{"formula": "Ag7AuCu16Cs8Se32", "sg": "#1", "xc": "ML-r2SCAN+rVV10", "net spin moment [μB/atom]": 0.000}
{"formula": "CdMoSe4", "sg": "P63", "case": "Se on Mo's site", "xc": "ML-HSE06", "remark": "further charges may be stable", "(0/-) thermodynamic transition level below the conduction band edge [eV]": 0.54}
{"formula": "Zr3NbTi4", "sg": "#47", "xc": "ML-r2SCAN", "total solar absorptance of an opaque surface [%]": 37.3}
{"formula": "Fe3LiNa2O6", "sg": "#1", "xc": "ML-r2SCAN+U", "Pugh's ratio B/G": 2.04}
{"formula": "Mg3Al16PdRh4", "sg": "Ima2", "xc": "ML-r2SCAN", "ρ_0λ product [×10⁻¹⁶ Ω m²]": 22.7}
{"formula": "Zn12La", "sg": "#139", "xc": "ML-r2SCAN", "incompressibility K [GPa]": 88}
{"formula": "TiSn4C5", "sg": "#87", "xc": "ML-r2SCAN", "lattice vibrational free energy at 200 K [meV/atom]": 55.5}
{"formula": "Ca3Ir4Al7", "sg": "C2/m", "xc": "ML-r2SCAN", "reflectance at the dip [%]": 50.1}